SrFeO2Cl (C2/m)
functional: ML-r²SCAN+U
vibrational free energy (50 K): 49.9 meV/atom

BaIrTeO6 (P312)
functional: ML-r2SCAN
vibrational free energy (50 K): 66.0 meV/atom